Formula, Symmetry, Theory, Result
MgSrF4, I41/amd, "ML-r²SCAN, quasi-harmonic to first order", r2SCAN-calculated average linear thermal expansivity at T = 300 K 16 ppm/K
CaZr6ZnC7, I-4, ML-DFT-r2SCAN, average linear thermal expansion coefficient at 300 K 7 ppm/K
Na5Pr4Ge4O16F, I-4, "ML-r²SCAN, quasi-harmonic to first order", r2SCAN-calculated average linear thermal expansivity at T = 300 K 13 ppm/K
Ti8MnSi8Ge, P3m1, "ML-r²SCAN, quasi-harmonic to first order", r2SCAN-calculated average linear thermal expansivity at T = 300 K 9 ppm/K
ordered Sr0.5Ca0.5TaO3, Pnma, ML-DFT-r2SCAN, average linear thermal expansion coefficient at 300 K 8 ppm/K
YSc3Ga4, P4/mmm, "ML-r²SCAN, quasi-harmonic to first order", r2SCAN-calculated average linear thermal expansivity at T = 300 K 14 ppm/K
Al7Cu12Pd, P4/mmm, "ML-r²SCAN, quasi-harmonic to first order", r2SCAN-calculated average linear thermal expansivity at T = 300 K 15 ppm/K
Y3Ga5O12, Ia-3d, ML-DFT-r2SCAN, average linear thermal expansion coefficient at 300 K 7 ppm/K
ZnGa2SnO6, R3, ML-DFT-r2SCAN, average linear thermal expansion coefficient at 300 K 8 ppm/K
Y2Hf4S5N, I4cm, "ML-r²SCAN, quasi-harmonic to first order", r2SCAN-calculated average linear thermal expansivity at T = 300 K 9 ppm/K
HfMg2NbIr5Pd, C2/m, "ML-r²SCAN, quasi-harmonic to first order", r2SCAN-calculated average linear thermal expansivity at T = 300 K 8 ppm/K
Th3P4-type La3S4, -, "ML-r²SCAN, quasi-harmonic to first order", r2SCAN-calculated average linear thermal expansivity at T = 300 K 17 ppm/K
Ba10(TaO4)6S, P-3, ML-DFT-r2SCAN, average linear thermal expansion coefficient at 300 K 11 ppm/K
Ti5C4N, C2/m, "ML-r²SCAN, quasi-harmonic to first order", r2SCAN-calculated average linear thermal expansivity at T = 300 K 6 ppm/K
Ga7YN8, Cm, ML-DFT-r2SCAN, average linear thermal expansion coefficient at 300 K 4 ppm/K
SrTi2Ga4, I4/mmm, "ML-r²SCAN, quasi-harmonic to first order", r2SCAN-calculated average linear thermal expansivity at T = 300 K 14 ppm/K
Y2Cu2Ag, P-6m2, ML-DFT-r2SCAN, average linear thermal expansion coefficient at 300 K 15 ppm/K
YIrP, P63/mmc, "ML-r²SCAN, quasi-harmonic to first order", r2SCAN-calculated average linear thermal expansivity at T = 300 K 9 ppm/K
K4HgSeRu2, P-1, "ML-r²SCAN, quasi-harmonic to first order", r2SCAN-calculated average linear thermal expansivity at T = 300 K 27 ppm/K
HoWO4Br, P-1, "ML-r²SCAN, quasi-harmonic to first order", r2SCAN-calculated average linear thermal expansivity at T = 300 K 9 ppm/K
CaCoGa2, Amm2, "ML-r²SCAN, quasi-harmonic to first order", r2SCAN-calculated average linear thermal expansivity at T = 300 K 16 ppm/K
Zn3BeSe4, I-42m, "ML-r²SCAN, quasi-harmonic to first order", r2SCAN-calculated average linear thermal expansivity at T = 300 K 8 ppm/K
FrPaTe3, Pm-3m, ML-DFT-r2SCAN, average linear thermal expansion coefficient at 300 K 13 ppm/K
ZnSeO3, Pbca, ML-DFT-r2SCAN, average linear thermal expansion coefficient at 300 K 12 ppm/K